Estimated by a model fitted to DFT

* beta-Ga$_2$O$_3$, $\mathrm{Co_{i}}$–$\mathrm{B_{Ga}}$ pair: ML-DFT-HSE06 E$_{bind}$ for $\mathrm{B_{Ga}}^{0}$ + $\mathrm{Co_{i}}^{+}$ -> ($\mathrm{B_{Ga}}$-$\mathrm{Co_{i}}$)$^{+}$ (positive means attraction) 0.6 eV
* wurtzite GaN [P6$_3$mc], $\mathrm{V_{N}}$–$\mathrm{In_{Ga}}$ pair: surrogate DFT-HSE06 E$_{bind}$ for $\mathrm{In_{Ga}}^{0}$ + $\mathrm{V_{N}}^{-}$ -> ($\mathrm{In_{Ga}}$-$\mathrm{V_{N}}$)$^{-}$ (positive means attraction) 0.75 eV
* 3C-SiC, $\mathrm{Cl_{C}}$–$\mathrm{Be_{Si}}$ pair: estimated DFT-HSE06 (remark: shallow levels aren't counted) (+/-) charge transition level below the CBM 0.01 eV
* wurtzite ZnO [P63mc], Y on Zn's site next to a vacancy of Zn: ML-predicted DFT-HSE06 E$_{bind}$ for $\mathrm{Y_{Zn}}^{+}$ + $\mathrm{V_{Zn}}^{0}$ -> ($\mathrm{Y_{Zn}}$-$\mathrm{V_{Zn}}$)$^{+}$ (positive means attraction) 0.54 eV